Estimated by a model fitted to DFT

bulk 2H-WSe2, C on W's site next to interstitial Co
functional: ML-HSE06
remark: shallow levels aren't counted
transition level above valence band (0/-1): 0.5 eV

diamond-cubic Ge in Fd-3m, Sn on the Ge site next to substitutional Zn on the Ge sublattice
functional: ML-estimated HSE06
remark: shallow levels aren't counted
transition level above valence band (-1/-2): 0.18 eV

anatase (TiO2), Hf_Ti-Li_Ti pair
functional: ML-estimated HSE06
remark: shallow levels aren't counted
thermodynamic -1/-3 level above the valence band: 1.51 eV

monoclinic ZrO2 in P21/c, Si on O's site next to interstitial Li
functional: ML-estimated HSE06
remark: shallow levels aren't counted
transition level above valence band (+5/+3): 2.68 eV

molybdenite (MoS2) in P63/mmc, Al on Mo's site next to Al on Mo's site
functional: estimated HSE06
remark: shallow levels aren't counted
transition level above valence band (-1/-2): 0.28 eV

m-HfO2, 1NN complex of Y on the Hf sublattice with substitutional Re on the Hf site
functional: estimated HSE06
remark: shallow levels aren't counted
transition level above valence band (-2/-3): 5.37 eV

α-quartz SiO2, C in place of one O atom next to Na in place of one Si atom
functional: ML-HSE06
remark: shallow levels aren't counted
position of the -1/-2 level above the VBM: 5.76 eV

rutile SnO2, nearest-neighbor pair of lithium replacing a tin atom and a Ca_Sn substitution
functional: ML-HSE06
remark: shallow levels aren't counted
energy of the -1/-2 transition above the valence band top: 1.64 eV

zinc-blende ZnSe, C on Se's site next to Cu on Zn's site
functional: surrogate HSE06
remark: shallow levels aren't counted
transition level above valence band (-2/-3): 1.84 eV

4H-SiC, complex of substitutional Cl on the Si sublattice and Si replacing a C atom
functional: estimated HSE06
remark: shallow levels aren't counted
ε(+3/+2) referenced to the valence band edge: 0.72 eV

c-BAs, Li on B's site next to Mo on B's site
functional: ML-estimated HSE06
remark: shallow levels aren't counted
transition level above valence band (+1/0): 0.9 eV

hexagonal GeO2, Fe on Ge's site next to a vacancy of Ge
functional: surrogate HSE06
remark: shallow levels aren't counted
(+1/0) level measured from the valence band maximum: 1.31 eV